Estimates, from a fitted model

For each compound: ML-estimated band gap energy [eV]; ML-estimated bulk modulus B [GPa]; ML-estimated static dielectric constant; ML-estimated Young modulus [GPa]; ML-estimated thermal conductivity [W/(m K)]
H2Se | 4.24, 7.9, 4.65, 11, 4.19
GaSb0.9As0.1 | 0.65, 58, 15.7, 80, 12.1
Te2O3 | 3.16, 47.9, 18.8, 65, 2.88
Sr3FeO4F | 2.35, 102, 15.8, 120, 3.26
BaLuAgTe3 | 1.43, 38.4, 14.9, 51, 0.80
Li3SmV6As4O28 | 2.84, 75, 10.8, 100, 2.65
SrBiSe3 (P212121) | 0.76, 39.2, 45.8, 50, 0.56
Mo0.96W0.04O3 (P4/ncc) | 2.80, 46.1, 21.6, 100, 5.4